Estimates, from a fitted model

# ML-estimated enthalpy of formation from the elements [eV per atom]; ML-estimated Young's modulus E [GPa]
O4PbZn2: -1.43, 123
Mn2FeTl: 0.09, 101
Ga6S9Se2Sn: -0.85, 54
Ba3O6RhSc: -2.84, 142
Mg3S4: -1.40, 80
KMo2O8Rb3: -2.22, 31.0
CCd2: 0.58, 112
WY8: -0.02, 62